Estimates, from a fitted model

Each compound, then its ML-estimated thermal conductivity [W/(m K)]
BaPH7C2S8 = 1.06
Li0.09Na0.66Ba0.07Nb0.93Ti0.25O3 = 1.57
As2 Er1 Ni2 = 17.7
AlSbSe3 = 0.98
BeF0.1Cl1.9 = 2.44
RbCd4P3 = 1.88
I7 Na1 Y2 = 0.55
O6 Sm3 Tl1 = 2.65
Fe3Ge2Te6 = 1.71
Eu1 Fe3 O8 Pb2 = 2.72
Zn4GdB3O10 = 2.67
Ga2 K6 Te14 V2 Zn3 = 0.64
TiRu0.95Fe0.05Co0.25Sb = 6.6
KLaTi1.98Ge0.02O6 = 2.41
Ag1 O1 S1 Sc1 [P4/nmm, #129] = 1.76
Ca1 Se3 [P-42_1m, #113] = 1.28
Ga4 Se3 = 1.58
Br6Eu6H9La = 1.83
BaMg2As2 = 4.95
Ba1 Ga4 O7 [Pc, #7] = 3.13
Ge3Cu2.7825S0.9275O0.22 = 11.1
F6 In1 Rh1 = 3.42
Ca5 In3 = 5.4
Br1 Sb1 Te1 = 1.04